Estimated by a model fitted to DFT

{"compound": "monoclinic HfO2", "space_group": "P21/c", "system": "Ba on Hf's site next to Li on Hf's site", "method": "ML-predicted HSE06", "association energy (Ba_Hf²⁻ + Li_Hf⁻ -> (Ba_Hf–Li_Hf)³⁻, > 0 is attractive) [eV]": 1.66}
{"compound": "silicon", "system": "cobalt-sulfur pair (Co_i–S_Si)", "method": "ML-HSE06", "association energy (S_Si⁰ + Co_i⁺ -> (S_Si–Co_i)⁺, > 0 is attractive) [eV]": 0.9}